V2Si2O7 (Fd-3m) | ML-r2SCAN+rVV10 | shear modulus: 173 GPa
amorphous B72Al28 oxide | ML-r2SCAN with HSE06's shift (remark: a learned potential made the glass; this method failed a lab check) | predicted Tauc band gap: 7.27 eV
Sc4GaSnC2 (scandium gallium tin carbide) (P-6m2), (11-20) surface | ML-DFT (PBEsol) | workfunction: 3.14 eV
(01-12) tristrontium uranate surface (R-3) | ML-r2SCAN+rVV10 | E_vac − E_VBM: 4.15 eV
Cu2CoInO5 (Cmc21) | ML-r2SCAN+U | shear modulus: 47.5 GPa
Cs10Lu3Br7O6 (P-1), 300 K | ML-r2SCAN+rVV10 | lattice contribution to thermal conductivity in the isotopically pure limit: 0.36 W/(m K)
Ti6FeCo2Ir2Au (Pmma) | ML-r2SCAN meta-GGA | predicted band gap: 0.00 eV
Ca4ZnCu2F12 (P1) | ML-r2SCAN meta-GGA | predicted band gap: 2.03 eV